Within ML-DFT (r2SCAN), tetragonal Ni5Mn2Ge (space group I4/mmm) is found to have an estimated band gap of 0.0 eV.

the amorphous Al2O3/crystalline Nb3IrN4 interface was studied in ML-DFT (r2SCAN) (remark: a learned potential made the glass; this method failed a lab check), where its effective work function equals 4.7 eV.

Within ML-DFT (r2SCAN), a tetragonal Ho5Ir3(001) slab (space group P4/ncc) is found to have a work function of 3.3 eV.

A Se interstitial in hexagonal Zr2N2Se (space group P63/mmc) (in the growth that favours it most) was studied in ML-r2SCAN with HSE06 band edges (remark: further charges may be stable), where its formation energy with Fermi level in mid gap equals 6.0 eV.

orthorhombic LaBi3O4I4 (space group Amm2) was studied in ML-DFT (r2SCAN), where its formation energy equals -1.6 eV/atom.

Within ML-hybrid DFT (HSE06), trigonal Ca(IO4)2 (space group P-3) is found to have an estimated band gap of 4.3 eV.

an orthorhombic ScAsTe(102) slab (space group Pnma) was studied in ML-r2SCAN+rVV10, where its surface energy equals 0.8 J/m2.

Yb3Si5 in contact with 6H-SiC(000-1) was studied in ML-DFT (r2SCAN), where its interface energy equals 2.1 J/m².

Within ML-DFT (r2SCAN), a trigonal BAsO3(0001) slab (space group P-3) is found to have an ionization energy of 6.2 eV.

orthorhombic CaAs2O5 (space group Pbca) was studied in ML-r2SCAN+rVV10, where its shear modulus equals 28 GPa.

The neutral O vacancy in monoclinic Pr4As2O9 (space group P21/c) (O-rich) was studied in ML-DFT (r2SCAN), where its formation energy equals 4.0 eV.

triclinic Mg5PbSO5 (space group P-1) was studied in ML-r2SCAN, without spin-orbit coupling, over all directions, where its mean electron effective mass equals 0.6 m_e.

NaCeH2F2 (space group I41/a) was studied in ML-r2SCAN+U, where its formation energy equals -2.3 eV/atom.

amorphous Ti0.23As0.08Te0.69 was studied in ML-r2SCAN with HSE06's shift (remark: a learned potential made the glass; this method failed a lab check), where its estimated Tauc gap equals 0.9 eV.

amorphous Si0.56Sn0.17W0.17Hf0.1O2.17 was studied in ML-r2SCAN+rVV10 (remark: a learned potential made the glass), where its density equals 4.1 g/cm³.

CuGaTe2(110) covered by Al(111) was studied in ML-r2SCAN+rVV10 with HSE06 band edges (remark: this method failed a lab check), where its electron barrier equals 0.7 eV.

Within ML-DFT (r2SCAN), a monoclinic Sr2SnF8(001) slab (space group C2/m) (from the bulk band edges) is found to have an ionization energy of 9.1 eV.

Li2MgN2H2 (space group Pbcn) was studied in ML-DFT (r2SCAN), where its mean lattice thermal conductivity with one isotope of each element at 300 K by the Boltzmann equation in r2SCAN equals 7 W/(m K).

the interface of β-AlIn0.25Ga0.75O3 with β-Al1.5Ga0.5O3, coherently strained to (−201)-oriented β-Al0.75In0.5Ga0.75O3 was studied in an ML model of a dielectric-dependent hybrid with spin–orbit coupling (remark: this method failed a lab check), where its electron barrier from the first layer into the second equals 0.5 eV.

The (102) surface of RuAs2 (space group Pnnm) (from the bulk band edges) was studied in ML-hybrid DFT (HSE06), where its ionization energy equals 5.3 eV.

Within ML-DFT (r2SCAN), monoclinic HfTa4As4P (space group Cm) is found to have an estimated band gap of 0.0 eV.

Within ML-DFT (r2SCAN), Co3Ni on amorphous ZrO2 (remark: a learned potential made the glass; this method failed a lab check) is found to have an effective work function of 4.4 eV.

amorphous silicon yttrium lanthanum oxynitride (Y/(Si+Y+La) = 0.35, La/(Si+Y+La) = 0.04, N/(N+O) = 0.2) was studied in ML-DFT (r2SCAN) (remark: a learned potential made the glass), where its estimated gap with tail states equals 3.7 eV.

Within an ML model of a learned potential, amorphous Ge39Si10Se51 is found to have a density of 4.3 g/cm³.

amorphous aluminum strontium hafnium silicon oxynitride (Sr/(Al+Sr+Hf+Si) = 0.33, Hf/(Al+Sr+Hf+Si) = 0.15, Si/(Al+Sr+Hf+Si) = 0.15, N/(N+O) = 0.5) was studied in ML-DFT (r2SCAN) (remark: a learned potential made the glass), where its static dielectric constant equals 13.

orthorhombic NiFeVO4 (space group Imma) was studied in ML-r2SCAN+U, where its formation energy equals -1.9 eV/atom.

Within ML-r2SCAN+rVV10, ZnGa2S4(100) covered by CsPbCl3(100) (remark: this method failed a lab check) is found to have a work of separation of 0.2 J/m².

The (20-25) surface of Hf3ZnN (space group R3) was studied in ML-RPBE, where its adsorption energy of CO by RPBE equals -2.8 eV.

Within ML-DFT (r2SCAN), Sr2Hf5P3N2 (space group I4/mmm) is found to have a formation energy of -1.3 eV/atom.

rhombohedral RbPoF6 (space group R-3m) was studied in ML-DFT (r2SCAN), where its estimated band gap equals 0.1 eV.

Within ML-r2SCAN with HSE06 band edges, TiIr on 6H-SiC(0001) (remark: this method failed a lab check) is found to have an electron barrier of 1.0 eV.

trigonal ScGeS3 (space group P-3m1) was studied in ML-r2SCAN+rVV10, where its bulk modulus equals 36 GPa.